Surrogate-model predictions

t-ZrO2(001)/SiS2(010) stack
functional: surrogate r²SCAN+rVV10
work of interfacial separation: 0.22 J/m^2

VB2(10-12)/Ag(111) stack
functional: surrogate r²SCAN+rVV10
work of interfacial separation: 2.41 J/m^2

cubic SrZrO3(100)/LiF(100) stack
functional: surrogate r²SCAN+rVV10
work of interfacial separation: 1.06 J/m^2

TaS2(0001)/SrAgP(10-10) stack
functional: surrogate r²SCAN+rVV10
remark: this method failed a lab check: work of separation
work of interfacial separation: 0.74 J/m^2

IrO2(110)/PtSn2(110) stack
functional: surrogate r²SCAN+rVV10
work of interfacial separation: 1.95 J/m^2

InGaP2(100) [zincblende (110)]/PbTe(110) stack
functional: surrogate r²SCAN+rVV10
work of interfacial separation: 0.47 J/m^2

Ag(111)/hexagonal NbN(10-11) stack
functional: surrogate r²SCAN+rVV10
work of interfacial separation: 2.59 J/m^2

SrGa4(112)/TiO(20-1) stack
functional: surrogate r²SCAN+rVV10
work of interfacial separation: 1.53 J/m^2

TiW(100) [bcc (100)]/ScNiSb(100) stack
functional: surrogate r²SCAN+rVV10
remark: this method failed a lab check: work of separation
work of interfacial separation: 3 J/m^2

LaMg(100)/Mo2B(001) stack
functional: surrogate r²SCAN+rVV10
work of interfacial separation: 3.34 J/m^2

Mo(110)/Ta2N(10-10) stack
functional: surrogate r²SCAN+rVV10
work of interfacial separation: 4.37 J/m^2

P4/mmm Ba2Nb5O9(001) on F-43m BeTe(100)
functional: surrogate r²SCAN+rVV10
remark: this method failed a lab check: work of separation
work of interfacial separation: 1.87 J/m^2

Ni(100)/La2GeI2(0001) stack
functional: surrogate r²SCAN+rVV10
remark: this method failed a lab check: work of separation
work of interfacial separation: 0.6 J/m^2

TiAl3(001)/Sr2Sn(001) stack
functional: surrogate r²SCAN+rVV10
remark: this method failed a lab check: work of separation
work of interfacial separation: 1.49 J/m^2

Mo3Si(100)/SiC2N4(100) stack
functional: surrogate r²SCAN+rVV10
remark: this method failed a lab check: work of separation
work of interfacial separation: 1.99 J/m^2

Ccce AuSn4(010) on Fm-3m Pd(111)
functional: surrogate r²SCAN+rVV10
work of interfacial separation: 2.85 J/m^2

BaNb4O6(001)/cubic SrZrO3(100) stack
functional: surrogate r²SCAN+rVV10
remark: this method failed a lab check: work of separation
work of interfacial separation: 2.6 J/m^2

AuSn4(010)/V8N(100) stack
functional: surrogate r²SCAN+rVV10
work of interfacial separation: 3.16 J/m^2

AuI(001)/KrF2(112) stack
functional: surrogate r²SCAN+rVV10
work of interfacial separation: 0.19 J/m^2

Re(0001) in contact with RuO2(110)
functional: surrogate r²SCAN+rVV10
remark: this method has passed no lab check, and failed one on pairs that react
work of separation (WoS): 3.23 J/m^2

Fm-3m Ag(111) on Pm-3m Ba3SnO(100)
functional: surrogate r²SCAN+rVV10
work of interfacial separation: 1.47 J/m^2

MnPd(110)/CaMg2As2(10-11) stack
functional: surrogate r²SCAN+rVV10
remark: this method failed a lab check: work of separation
work of interfacial separation: 1.43 J/m^2

Pnnm NiSb2(010) on Cmcm YSi(001)
functional: surrogate r²SCAN+rVV10
work of interfacial separation: 1.42 J/m^2

t-HfO2(100)/ZnSiN2(010) stack
functional: surrogate r²SCAN+rVV10
work of interfacial separation: 1.81 J/m^2

Pt3Sn(111) in contact with Pb-ended PbTiO3(100)
functional: surrogate r²SCAN+rVV10
remark: this method failed a lab check: a work of adhesion's change between two substrates
work of separation (WoS): 0.85 J/m^2

V3Si(111)/GeSb2Te4(0001) stack
functional: surrogate r²SCAN+rVV10
remark: this method failed a lab check: work of separation
work of interfacial separation: 2.71 J/m^2

wurtzite CuI(10-10)/InP(111)A stack
functional: surrogate r²SCAN+rVV10
work of interfacial separation: 0.59 J/m^2

Pr2O2Te(103)/BiCuS2(001) stack
functional: surrogate r²SCAN+rVV10
work of interfacial separation: 0.79 J/m^2

P21212 Pd7Se4(100) on I41/a CaZnF4(001)
functional: surrogate r²SCAN+rVV10
remark: this method failed a lab check: work of separation
work of interfacial separation: 0.54 J/m^2

Cmcm Pd3Te2(110) on Cmc21 MoP2(010)
functional: surrogate r²SCAN+rVV10
work of interfacial separation: 1.69 J/m^2

ZrB12(110)/Y2O3(110) stack
functional: surrogate r²SCAN+rVV10
remark: this method failed a lab check: work of separation
work of interfacial separation: 2.46 J/m^2

Fddd TiSi2(001) on Fm-3m Co2MnSi(110)
functional: surrogate r²SCAN+rVV10
work of interfacial separation: 3.92 J/m^2